Formula, Space group, Method, Result
NiGa3Sr2F15, "P-1, No. 2", ML-r2SCAN+U and HSE06, high-frequency relative permittivity 2.19
Y2TiP2Rh2O13, "Pnma, No. 62", ML-DFT-r2SCAN, high-frequency relative permittivity 4.85
HgLiNO4, "P-421m, No. 113", ML-DFT-r2SCAN, high-frequency relative permittivity 3.19
K2Rb6Sb3IrF21, "P-1, No. 2", ML-DFT-r2SCAN, high-frequency relative permittivity 2.30
CuScK2P2, "P-4m2, No. 115", ML-DFT-r2SCAN, r2SCAN electronic dielectric constant 6.58
W2PbSrO8, "I-4, No. 82", ML-DFT-HSE06, high-frequency relative permittivity 3.83
InFe7As7RuSe8, "Cmmm, No. 65", ML-DFT-r2SCAN, r2SCAN electronic dielectric constant 21.7
Ba2Zn3Si3As4O11, I4/mmm, "ML-HSE06, on the structure from r2SCAN", high-frequency relative permittivity 3.88
MoBrClO2, "I41cd, No. 110", ML-DFT-HSE06, high-frequency relative permittivity 4.05
Ni3Fe10Cd2Mg5O30, "P-4, No. 81", ML-r2SCAN+U and HSE06, high-frequency relative permittivity 6.29
C13H17ClN2O3S, "P-1, No. 2", ML-r2SCAN+rVV10 and HSE06, high-frequency relative permittivity 2.76
Pb(AsF6)F, P-1, ML-DFT-HSE06, high-frequency relative permittivity 2.55
BiTe2, C2/m, ML-DFT-r2SCAN, r2SCAN electronic dielectric constant 21.7
Al3CuTeS4, "P1, No. 1", ML-r2SCAN and HSE06, high-frequency relative permittivity 5.35
MoCuFe2O6, "P-1, No. 2", ML-DFT-HSE06, high-frequency relative permittivity 6.14
CdLiPO4, "Pna21, No. 33", ML-DFT-r2SCAN, high-frequency relative permittivity 2.87
Zn3Ti2Ba2N6, "I4/mmm, No. 139", ML-DFT-r2SCAN, high-frequency relative permittivity 7.22
Fr9Sr4Pa4At3O26, Cm, ML-DFT-r2SCAN, high-frequency relative permittivity 3.96
Ca2Mn(BO3)2, C2/m, ML-DFT-HSE06, high-frequency relative permittivity 3.12
GaIn3P4, "P-43m, No. 215", ML-DFT-HSE06, high-frequency relative permittivity 9.1
ScGaB2O6, "R-3, No. 148", ML-DFT-r2SCAN, high-frequency relative permittivity 3.55
Lu3SbO7, "Cmcm, No. 63", ML-r2SCAN and HSE06, high-frequency relative permittivity 3.81
ScGeO3, "C2/m, No. 12", ML-DFT-r2SCAN, r2SCAN electronic dielectric constant 4.05
SrB12H12, "P31c, No. 159", ML-DFT-HSE06, high-frequency relative permittivity 2.87